According to ML-r²SCAN+rVV10, TiAl(101) on BaF2(110) (fluorite structure) has a spacing of 2.16 Å. At the ML-r²SCAN+rVV10 level, Sn(100) deposited on GaPO4(01−12) shows a spacing of 2.28 Å. At the ML-r²SCAN+rVV10 level, RuAl(110) deposited on MgF2(110) shows a spacing of 2.10 Å. At the ML-r²SCAN+rVV10 level, Sn(100) deposited on MoO2(010) shows a spacing of 2.27 Å.